Y₆C₄Te (No. 63) was studied in ML-r2SCAN, where its formation energy from the elements equals -0.67 eV per atom.

amorphous 38TiO₂–37BaO–13ZrO₂–12SiO₂ (mol%) was studied in ML-r²SCAN+rVV10 (remark: a learned potential made the glass), where its modulus of elasticity in tension equals 67 GPa.

Within ML-HSE06, Al₂SrC₂ (No. 70) is found to have an estimated bandgap energy of 1.50 eV.

Within ML-r2SCAN, TaMg₆F₁₂ (No. 8) is found to have an estimated bandgap energy of 0.98 eV.

Within ML-r²SCAN+D3, amorphous S₅₅Ge₁₆Te₂₉ (remark: a learned potential made the glass) is found to have an estimated gap without tail states of 1.50 eV.

Within ML-r2SCAN, BeMgS₂ (No. 33) (evaluated at temperature T = 300 K) is found to have a lattice thermal conductivity κ_l in the absence of isotopic disorder of 18.2 W/m·K.

a 4H-SiC channel with an a-Zr₀.₈Er₀.₂O₁.₉ dielectric was studied in ML-r²SCAN with hybrid band edges (remark: a learned potential made the glass; this method failed a lab check; 4f levels left out), where its conduction band offset (Zr₀.₈Er₀.₂O₁.₉ relative to 4H-SiC) equals 0.30 eV.

Within ML-r²SCAN+rVV10, amorphous S₁₇W₈Te₇₅ (remark: a learned potential made the glass) is found to have a modulus of elasticity in tension of 19.9 GPa.

Antisite Ni on the Te sublattice (Ni_Te) in NiTeS₃ (No. 12) was studied in ML-r²SCAN+rVV10 with HSE06 band edges (remark: further charges may be stable), where its trap level E_t − E_v (1+/0) equals 0.38 eV.

SrTe(100) [Fm3̄m] with a TiN(100) [Fm3̄m] overlayer was studied in ML-r²SCAN+rVV10 with HSE06 band edges (remark: this method failed a lab check), where its electron barrier height equals 0.43 eV.

amorphous 87GeO₂–13Ta₂O₅ (mol%) was studied in ML-r2SCAN (remark: a learned potential made the glass), where its energy of formation (E_form) equals -2.33 eV per atom.

Within ML-r2SCAN, Ir₁₀Mo₁₁Nb₄TiMg₂ (No. 166) is found to have a formation energy from the elements of -0.37 eV per atom.

Sb on Se's site in CdGa4Sb4Se (R3m) was studied in ML-r²SCAN with HSE06 band edges (remark: further charges may be stable), where its acceptor ionization energy (0/1−) equals 0.01 eV.

MgYbRb₂Sb₂ (No. 115) was studied in ML-r²SCAN+rVV10, where its formation energy from the elements equals -0.84 eV per atom.

Within ML-HSE06 + SOC, the Ga₀.₄₃₇₅Al₀.₅₆₂₅Sb/AlSb₀.₉₃₇₅As₀.₀₆₂₅ interface, pseudomorphic on GaSb(001) (remark: this method failed a lab check) is found to have a conduction band offset (AlAs₀.₀₆₂₅Sb₀.₉₃₇₅ relative to Al₀.₅₆₂₅Ga₀.₄₃₇₅Sb) of 0.01 eV.

Within an ML model of the study of a defect (r²SCAN, against HSE06's band edges), the H interstitial (Hᵢ) in SnZnO₃ (No. 161) (remark: further charges may be stable) is found to have a mid-gap defect formation energy in the most favourable chemical-potential limit of -0.40 eV.

Within ML-r²SCAN+rVV10, Tl₉Al₁₂YSi₂S₂₈ (No. 14) is found to have an average LTC at 300 K excluding isotope scattering, from r2SCAN Boltzmann transport calculations of 0.39 W/m·K.

Within ML-r²SCAN+U, Li₂Mn₂Se₃O₁₂(100) (No. 60) is found to have a valence band maximum below the vacuum level of 6.64 eV.

Within ML-r²SCAN+rVV10 with HSE06 band edges, the HfSiO₄(100) [I4₁/amd]/Ge₂As₂Te₅(0001) [P3̄m1] heterojunction, lattice match 2 is found to have a valence band offset (HfSiO₄ relative to Ge₂As₂Te₅) of -4.22 eV.

Within ML-HSE06, amorphous Sb₁₅As₁₀Ge₄Te₇₁ (remark: a learned potential made the glass) is found to have an estimated gap without tail states of 1.16 eV.

Within ML-r2SCAN, Ir₂LaCa₂ (No. 71) is found to have an electron-phonon resistivity at 300 K of 26.6 μΩ cm.

the YCuO₂(112̄0) [P6₃/mmc]/Ge(111) [Fd3̄m] heterojunction was studied in ML-r²SCAN+rVV10 with HSE06 band edges, where its valence band offset (YCuO₂ relative to Ge) equals -1.91 eV.

ZrMg₄S₅ (No. 139) was studied in ML-r2SCAN, where its ω_p equals 2.68 eV.

Within ML-r²SCAN+rVV10, the (01-1) surface of C12H32Au2Cl8N2O6 (P-1) is found to have a valence band maximum below the vacuum level of 6.69 eV.